Task: estimate the ML-r2SCAN+rVV10 result for Ga₃SbAs₂ in C222₁.
Answer: electron effective mass 0.062 m_0